CaHg2O3 in Cmcm, orthorhombic by ML-r²SCAN -> mh* 1.70 m_e
potassium tetrahydroborate in F-43m, cubic, (100) surface plane by ML-r²SCAN -> ionization potential 7.13 eV
YRh contact on InGaAs2(110) by ML-r²SCAN -> interfacial energy -0.40 J/m2
amorphous Ti11.7Zr9.5Si7.2Nb4.2O67.4 by ML-r2SCAN with HSE06's shift (remark: a learned potential made the glass; this method failed a lab check) -> predicted Tauc bandgap Eg 4.32 eV